As2BaF8 (C2/m); ML-hybrid DFT (HSE06); estimated E_gap: 6.5 eV